Surrogate-model predictions (not first-principles results):

Calculations on the (0001) Rh7PdZn6Te surface (#156) with ML-RPBE yield a ΔE_N (RPBE) of 0.3 eV.

With an ML model of the study of adsorption in HSE06 (starting from r2SCAN+rVV10's structures), we obtain for the (103) Mg2In6Sn surface (#2) a CO adsorption energy (HSE06) of -0.3 eV.

With ML-RPBE, we obtain for the (121) Sr4Zn3Si surface (#25) a ΔE_N (RPBE) of -0.6 eV.

Calculations on the (100) Sc3YN surface (#221) with ML-DFT (r2SCAN) yield an OH adsorption energy using the regularized-restored SCAN (r²SCAN) functional of -2.8 eV.